Crystal & Symmetry & System & Method & Remark & Result \\
\hline
LiBaCdInSe4 & I-4, #82 & - & ML-r²SCAN & - & CBM effective mass 0.236 m_0 \\
KYZrO4 & Pmc2_1, #26 & diffusion of interstitial K, ion charge: 2, path: the easiest & ML-r²SCAN on a learned potential's paths & - & migration energy barrier 0.41 eV \\
amorphous SiTiNbOx (Si:Ti:Nb = 78:11:11) & - & - & ML-r²SCAN with HSE06's shift & a learned potential made the glass; this method failed a lab check & estimated E_Tauc 4.96 eV \\
Cs2AgTaSe4 & Fddd, #70 & V_Cs center & ML-r²SCAN with HSE06 band edges & further charges may be stable & (+/0) donor level above the valence band 0.15 eV \\
Tl2S3 & Pm, #6 & - & ML-HSE & - & static dielectric constant κ 30.1 \\
Y9Mg9Cd2In3Pt4 & P-62m, #189 & - & ML-r²SCAN & - & plasma frequency 3.03 eV \\
Na2Y2NpSn2S12 & Cm, #8 & - & ML-r²SCAN+rVV10 & - & E_form -1.30 eV atom⁻¹ \\
K0.5Ag0.5NbO3/NaTaO3 heterostructure on a (001) SrTiO3 substrate & - & - & an ML model of a dielectric-dependent hybrid + SOC & this method failed a lab check & conduction band lineup (NaTaO3 measured from K0.5Ag0.5NbO3) 1.02 eV \\
Sc0.9Si0.1O1.33N0.15 on a GaN substrate & - & - & ML-r²SCAN with hybrid band edges & a learned potential made the glass; this method failed a lab check & conduction band lineup (Sc0.9Si0.1O1.33N0.15 measured from GaN) 1.80 eV \\
P6_3/mmc BN(0001) covered by F-43m GaAs(100), coincidence cell 2 & - & - & ML-r²SCAN+rVV10 with HSE06 band edges & - & valence band lineup (GaAs measured from BN) 2.49 eV \\
amorphous As–Te–Se (7 at.% As, 8 at.% Te and 85 at.% Se) & - & - & ML-r²SCAN+D3 & a learned potential made the glass & ΔE_f 0.08 eV atom⁻¹ \\
Li3Y4Te8 & P-3m1 & neutral Te vacancy, Te-rich & ML-r²SCAN+rVV10 & - & ΔE_f 0.95 eV \\
In0.125Ga0.875N/Al0.5625Ga0.4375N heterostructure on a (10−10) GaN substrate & - & - & ML-HSE06 + SOC & this method failed a lab check & valence band lineup (In0.125Ga0.875N measured from Al0.5625Ga0.4375N) 0.45 eV \\
HfCoGe2 & P2_1/m, #11 & (3 0 1)-oriented surface & ML-r²SCAN & - & vacuum work function 4.36 eV \\
Ti4Au5C3 & P6_3/mmc, #194 & - & ML-r²SCAN & - & ρ(300 K) 30.0 μΩ·cm \\
PtSi3P2 & P1, #1 & Ge_P center & ML-r²SCAN with HSE06 band edges & further charges may be stable & (+/0) donor level above the valence band 0.01 eV \\
TaWZn6 & P-6m2 & - & ML-r²SCAN & - & estimated band gap 0.00 eV \\
Y4IrSbTe2 & P2/m, #10 & - & ML-r²SCAN & - & E_form -1.36 eV atom⁻¹ \\
Li3Al10Ga5N12O6 & Cmc2_1, #36 & - & ML-r²SCAN & - & estimated band gap 3.44 eV \\
CuGdO3 & Pmma, #51 & - & ML-r²SCAN+U+rVV10 & - & shear modulus of elasticity 58 GPa \\
C2H14N2Ni2O16S4 & P2_1/c, #14 & - & ML-r²SCAN+rVV10 & - & CBM effective mass 35 m_0 \\
C4H14Cl4N2Pd & P2_1/c, #14 & - & ML-r²SCAN+rVV10 & - & hole effective mass 3.19 m_0 \\
CuZn(110) on ZrO2(001) (baddeleyite structure) & - & - & ML-r²SCAN+rVV10 with HSE06 band edges & - & n-type SBH 1.20 eV \\
Co3Ir on amorphous ZrO2 & - & - & ML-r²SCAN & a learned potential made the glass; this method failed a lab check & effective work function 4.52 eV \\
Ba4Mo6O19 & I23 & at 300 K & ML-r²SCAN+U & - & isotopically pure κ_ph 3.3 W/m·K \\
bilayer PtTeI & - & - & ML-r²SCAN+rVV10 & this method failed a lab check & separation energy per unit area 0.340 J m-2 \\
hydrogen in copper at 800 K & - & - & ML-r²SCAN & - & free energy of solute segregation to grain boundaries -0.20 eV \\
Ni9O10 & P-1 & (10-3) surface & ML-RPBE & - & E_ads(S) from RPBE 0.44 eV \\
crystalline SnVN2/ZrO2 & - & - & ML-r²SCAN & a learned potential made the glass & work per unit area to separate the interface without relaxation 1.44 J m-2 \\
Fm-3m Li2Te(110) on Pn-3m Cu2O(110) & - & - & ML-r²SCAN+rVV10 & this method failed a lab check & work of separation per unit area 1.27 J m-2 \\
YZrO2N & Pnma, #62 & - & ML-r²SCAN & - & static dielectric constant κ 39.9 \\
VP2Rh3O12 & P-1 & - & ML-r²SCAN & - & bulk modulus K 164 GPa \\